A fitted model's guesses for materials that may not exist:

| Formula | Space group | System | Theory | Remark | Result |
|---|---|---|---|---|---|
| Zn6RuPt5 | Immm | - | ML-r2SCAN | - | formation energy from the elements -0.50 eV atom⁻¹ |
| Bi2YO3 | P-3m1 | - | ML-r2SCAN+rVV10 | - | bulk modulus 88 GPa |
| Ni3MgGe2 | P6/mmm | - | ML-r2SCAN | - | shear modulus 64 GPa |
| Ta5Cu4Si4 | I4/m | neutral Si vacancy, Si-rich | ML-r2SCAN | - | energy of formation 3.41 eV |
| ZrCrGe2 | Pbam | - | ML-r2SCAN | - | bulk modulus 113 GPa |
| AuIn2 (111)/single-layer BiOCl contact | - | - | ML-r2SCAN+rVV10 with HSE06 band edges | this method failed a lab check | electron barrier height -0.29 eV |
| Pm-3m TbHg (100)/Pnma SrHfO3 (010) contact | - | - | ML-r2SCAN+rVV10 with HSE06 band edges | this method failed a lab check; 4f levels left out | electron barrier height 0.83 eV |
| Hf3Zn4Cr3Cd2Cu3Se18 | P-1 | - | ML-r2SCAN | - | shear modulus 25.5 GPa |